Properties predicted by machine learning for known or invented materials (not simulated directly).

formula & space group & case & functional & remark & transition level above valence band (+1/0) [eV] \\
\hline
Ag$_2$AlAsSe$_4$ & I$\bar{4}$ & Ge substituting for Al & ML-HSE06 & further charges may be stable & 0.79 \\